Estimates for ideal, clean interfaces

Co2MnGa(100) (Fm-3m) on a UO3(100) (Pm-3m) substrate by surrogate r2SCAN+rVV10 (remark: this method failed a lab check: work of separation) → W_sep 2.19 J m-2
PdHg(111) (P4/mmm) on an Y5Si3(10-10) (P6_3/mcm) substrate by surrogate r2SCAN+rVV10 → W_sep 3.32 J m-2
RhTe(10-11) (P6_3/mmc) on a Bi4Te3(10-14) (R-3m) substrate by surrogate r2SCAN+rVV10 (remark: this method failed a lab check: work of separation) → W_sep 1.35 J m-2
Pnma TaVO5(100) on Pnma GeS(100) by surrogate r2SCAN+rVV10 → W_sep 0.18 J m-2
PrHg(111) (Pm-3m) on a SrF2(111) (Fm-3m) substrate by surrogate r2SCAN+rVV10 (remark: this method failed a lab check: work of separation) → W_sep 0.58 J m-2
Ir2Si(001) (Pnma) on a WC(10-11) (P-6m2) substrate by surrogate r2SCAN+rVV10 → W_sep 4.67 J m-2
P-3m1 PtSe2(0001) on C2/m In2Ge2O7(010) by surrogate r2SCAN+rVV10 (remark: this method failed a lab check: work of separation) → W_sep 0.49 J m-2
I4/mmm VNi3(001) on Pa-3 ZnSe2(110) by surrogate r2SCAN+rVV10 (remark: this method failed a lab check: work of separation) → W_sep 2.99 J m-2